1. K3Ti2Pb3Cl17 (No. 8): ML-r2SCAN and r2SCAN+rVV10 electronic permittivity 3.6
2. Li2MgPbSb2O8 (No. 81): ML-r2SCAN electronic permittivity by r2SCAN 3.9
3. CdIrF6 (No. 148): ML-r2SCAN and HSE06 electronic permittivity 2.5
4. Al2Se4O11 (No. 14): ML-r2SCAN electronic permittivity by r2SCAN 3.3
5. W2O3(VO4)2 (R-3m): ML-r2SCAN+U electronic permittivity 5.7
6. Ca5(SbO4)3F (No. 176): ML-r2SCAN electronic permittivity 3.1
7. LaCl2O5 (No. 55): ML-r2SCAN+U and HSE06 electronic permittivity 3.1
8. AgAuF5 (No. 55): ML-HSE06 electronic permittivity 3.5
9. PrZr2F11 (Ibam): ML-r2SCAN electronic permittivity 2.3
10. CaAlCTe (No. 33): ML-r2SCAN electronic permittivity 7.8
11. simmonsite (Na2LiAlF6): ML-r2SCAN electronic permittivity 1.9
12. LiGeF3 (No. 161): ML-HSE06 electronic permittivity 2.4
13. NaSi3BO8 (No. 4): ML-PBEsol+U electronic permittivity 2.5
14. BaSn(SO4)3 (R3c): ML-HSE06 electronic permittivity 2.4
15. TlO(OH) (No. 148): ML-r2SCAN electronic permittivity by r2SCAN 5.6
16. scandium tantalate (No. 13): ML-r2SCAN electronic permittivity 4.6